A (105)-oriented surface of samarium silver germanide (SmAg₂Ge₂) (space group I4/mmm) was studied in ML-r²SCAN, where its vacuum work function equals 3.90 eV.